Surrogate-model predictions

Q: What does ML-r2SCAN+rVV10 give for monoclinic Pt3Si(110) covered by B1 HoAs(100)?
A: The work of separation per unit area is 2.2 J/m2.

Task: estimate the ML-r2SCAN+rVV10 result for rhombohedral RbDyO2(0001) covered by orthorhombic PtGe2(110) (remark: this method failed a lab check: work of separation).
Answer: work of separation per unit area 0.41 J/m2

Task: estimate the ML-r2SCAN+rVV10 result for tetragonal Ba4As2O(001) covered by orthorhombic Sb2S3(100).
Answer: work of separation per unit area 0.97 J/m2

Q: What does ML-r2SCAN+rVV10 give for P63/mmc Os(10-11) on Fm-3m TbAs(100)?
A: The work of separation per unit area is 2.99 J/m2.

Task: estimate the ML-r2SCAN+rVV10 result for I4/m Ti5Se4(100) on P63/m Si3N4(10-10) (remark: this method failed a lab check: work of separation).
Answer: work of separation per unit area 1.02 J/m2

Task: estimate the ML-r2SCAN+rVV10 result for rhombohedral Ti2O3(01-12) covered by hexagonal MoN(11-20).
Answer: work of separation per unit area 3.24 J/m2

Task: estimate the ML-r2SCAN+rVV10 result for rhombohedral Bi2Te2S(0001) covered by hexagonal TaS2(0001) (remark: this method failed a lab check: work of separation).
Answer: work of separation per unit area 0.3 J/m2

Task: estimate the ML-r2SCAN+rVV10 result for ilmenite-type CaSnO3(01-12) covered by rhombohedral LiRhO2(0001).
Answer: work of separation per unit area 1.24 J/m2

Task: estimate the ML-r2SCAN+rVV10 result for MgCu2-type YNi2(111) covered by cubic Cu3Au(111).
Answer: work of separation per unit area 3.63 J/m2

Q: What does ML-r2SCAN+rVV10 give for I4/mmm TiAl3(112) on Fm-3m Rb2Se(111) (remark: this method failed a lab check: work of separation)?
A: The work of separation per unit area is 0.39 J/m2.

Q: What does ML-r2SCAN+rVV10 give for rhombohedral AgInO2(01-12) covered by C11b TaNi2(001) (remark: this method failed a lab check: work of separation)?
A: The work of separation per unit area is 2.5 J/m2.

Q: What does ML-r2SCAN+rVV10 give for α-CaF2(110) covered by tetragonal Y2BiO2(103) (remark: this method failed a lab check: work of separation)?
A: The work of separation per unit area is 0.87 J/m2.